These calculated values have been blurred a little, so none is exact

| Formula | Space group | System | Method | Remark | Result |
|---|---|---|---|---|---|
| HfO2 | Pca21 | Sr_Hf-V_Hf pair in charge state -6, polar orthorhombic | approximate HSE06 | - | rate-limiting migration barrier (along [0 0 1]) 2.91 eV |
| 4H-SiC | - | K_i, q = +1 | approximate r2SCAN | r2SCAN's barrier changed by -0.42 eV from the smaller supercell to the larger, so it may not be converged in the cell's size; At the highest saddle the closed shell isn't the lowest electronic state | rate-limiting migration barrier (within the (0 0 1) plane) 2.11 eV |
| monoclinic ZrO2 | P21/c | Ca_Zr-H_i complex | approximate HSE06 | the host may rearrange around Ca_Zr–H_i(+1); the host may rearrange around Ca_Zr(0) | binding energy (attraction positive) for Ca_Zr(0) + H_i(+1) → Ca_Zr–H_i(+1) 0.59 eV |